Values estimated by a neural network for known or invented materials (not calculations):

Q: What does ML-r2SCAN+rVV10 with HSE06 band edges give for the NiB(010) [Cmcm]/HgI2(001) [P42/nmc] contact (remark: this method failed a lab check)?
A: The n-SBH is 0.16 eV.

Task: estimate the ML-r2SCAN+rVV10 with HSE06 band edges result for the YbHg(110) [Pm-3m]/ThOTe(001) [P4/nmm] contact (remark: this method failed a lab check).
Answer: n-SBH -0.34 eV

Q: What does ML-r2SCAN+rVV10 with HSE06 band edges give for the PtIn2(111) [Fm-3m]/SrO(100) [Fm-3m] contact (remark: this method failed a lab check)?
A: The n-SBH is 1.92 eV.

Q: What does ML-r2SCAN+rVV10 with HSE06 band edges give for the MgPd(110) [Pm-3m]/La2O3(0001) [P-3m1] contact (remark: this method failed a lab check)?
A: The n-SBH is 1.85 eV.

Q: What does ML-r2SCAN+rVV10 with HSE06 band edges give for the FeNi3(100) [Pm-3m]/SrSi6N8(100) [Imm2] contact (remark: this method failed a lab check)?
A: The n-SBH is 2.04 eV.

Q: What does ML-r2SCAN+rVV10 with HSE06 band edges give for the Ta(110) [Im-3m]/SrN2O6(111) [Pa-3] contact (remark: this method failed a lab check)?
A: The n-SBH is 1.07 eV.

Q: What does ML-r2SCAN+rVV10 with HSE06 band edges give for the Nb5Te4(100) [I4/m]/LaYO3(100) [Pnma] contact (remark: this method failed a lab check)?
A: The n-SBH is 3.03 eV.

Task: estimate the ML-r2SCAN+rVV10 with HSE06 band edges result for the Nb3B4(001) [Immm]/AgAlO2(10-10) [P63/mmc] contact (remark: this method failed a lab check).
Answer: n-SBH 0.78 eV

Q: What does ML-r2SCAN+rVV10 with HSE06 band edges give for Fm-3m Ag(100) on Fm-3m CdO(100), fit 2 (remark: this method failed a lab check)?
A: The n-SBH is -0.72 eV.

Q: What does ML-r2SCAN+rVV10 with HSE06 band edges give for the Ti2AlN(0001) [P63/mmc]/PoO2(111) [Fm-3m] contact (remark: this method failed a lab check)?
A: The n-SBH is 0.06 eV.

Task: estimate the ML-r2SCAN+rVV10 with HSE06 band edges result for P63/m Nb3S4(10-10) on Fm-3m KH(100) (remark: this method failed a lab check).
Answer: n-SBH 1.61 eV

Task: estimate the ML-r2SCAN+rVV10 with HSE06 band edges result for the Pt(111) [Fm-3m]/NdCuS2(110) [P21/c] contact (remark: this method failed a lab check; 4f levels left out).
Answer: n-SBH 1.12 eV